These calculated values have been blurred a little, so none is exact

approximate HSE06 run on β-Si3N4, complex of carbon on the silicon site and a hydrogen atom at an interstitial site finished: binding energy for E_F pinned at mid-gap = 1.55 eV
approximate HSE06 run on hexagonal La2O3 in P-3m1, first-neighbour pair formed by a single Ge atom replacing La and a single Al atom replacing La finished: stabilization energy of the pair in Al_La(0) + Ge_La(-1) → Al_La–Ge_La(-1) = 0.87 eV
approximate HSE06 run on 4H-SiC in P63mc, complex of the Al-on-Si substitution and Mg occupying one Si site at nearest-neighbour separation finished: binding energy at E_F = the conduction band's bottom = -0.76 eV
approximate HSE06 run on bixbyite In2O3, Zn_In-Zr_In complex finished: pair binding energy at total charge 0 = 0.3 eV
approximate HSE06 run on fluorite CaF2, nearest-neighbour configuration of interstitial F and a single O atom replacing F (remark: the host may rearrange around O_F(+1)) finished: binding energy (positive if they attract) (O_F(+1) + F_i(-1) → O_F–F_i(0)) = 1.91 eV
approximate HSE06 run on hafnon (HfSiO4), nearest-neighbour configuration of a single Y atom replacing Hf and F occupying one O site (remark: the host may rearrange around F_O–Y_Hf(-2); the host may rearrange around F_O(-1)) finished: complex binding energy with E_F at the conduction band's bottom = 0.13 eV
approximate HSE06 run on α-Al2O3, F occupying one O site adjacent to an extra H atom between lattice sites finished: binding energy with the Fermi level at the conduction band's bottom = 0.5 eV
approximate HSE06 run on zincite (ZnO), Mg at a site normally held by Zn in the first coordination shell of Mg at a site normally held by Zn finished: binding energy at E_F = the valence band's top = 0.31 eV
approximate HSE06 run on diamond cubic Si in Fd-3m, Te on the Si site paired with a F interstitial finished: binding energy evaluated at mid-gap = 0.87 eV
approximate HSE06 run on alpha-quartz SiO2 in P3221, one S atom in place of a host O atom immediately neighbouring one K atom in an interstitial position (remark: S_O–K_i(+2) is lower with its parts further apart) finished: pair binding energy at total charge +2 = -0.85 eV
approximate HSE06 run on diamond-cubic Ge in Fd-3m, nearest-neighbor pair of an In_Ge substitution and an Al atom occupying a Ge site finished: binding energy for E_F pinned at the conduction band's bottom = -0.94 eV
approximate HSE06 run on HfZrO4 in Pc, C-on-O substitution in the first coordination shell of Ga on the Hf sublattice, an ordered alloy (remark: the host may rearrange around C_O(+4)) finished: energy lowering upon pairing, C_O(+4) + Ga_Hf(-1) → C_O–Ga_Hf(+3) = 3.17 eV
approximate HSE06 run on zinc-blende CdTe in F-43m, Na_Cd-H_i pair finished: binding energy (positive if they attract) (Fermi level at the conduction band's bottom) = 0.24 eV
approximate HSE06 run on CuAu-I ordered InGaAs2, Si on Ga's site next to interstitial H, an ordered alloy finished: binding energy (positive if they attract) (Fermi level at the conduction band's bottom) = 0.64 eV
approximate HSE06 run on cubic BN, nearest-neighbour configuration of Be substituting for B and a single B vacancy (remark: Be_B–v_B can rearrange into a lower defect) finished: association energy for Be_B(-1) + v_B(0) → Be_B–v_B(-1) = 0.12 eV
approximate HSE06 run on zinc-blende GaP, Cd in place of one Ga atom paired with a vacancy on the Ga site (remark: Cd_Ga–v_Ga(0) can rearrange into a lower defect; the host may rearrange around Cd_Ga–v_Ga(0); Cd_Ga–v_Ga can rearrange into a lower defect; v_Ga can rearrange into a lower defect) finished: binding energy with pair and constituents neutral = 2.34 eV